Approximate values: calculated results with some random noise added.

Approximate r²SCAN+rVV10 with HSE06 band edges | Pnma BaCO3(001) on P63/m Ba4Ta2O9(0001) | conduction-band offset (BaCO3 minus Ba4Ta2O9) | about -0.74 eV
In the approximate r²SCAN+rVV10 with HSE06 band edges description of P21/c La2SiO5(100) on R-3m BaTiF6(10-10), the conduction-band offset (La2SiO5 minus BaTiF6) is about 2.78 eV.
For Fm-3m PbSe(110) on C2/m As2Te3(201), approximate r²SCAN+rVV10 with HSE06 band edges gives the conduction-band offset (PbSe minus As2Te3) as about 0.6 eV.
The table lists the approximate r²SCAN+rVV10 with HSE06 band edges conduction-band offset (MoSe2 minus SnF4) for P63/mmc MoSe2(0001) on I4/mmm SnF4(001) as about 1.29 eV.
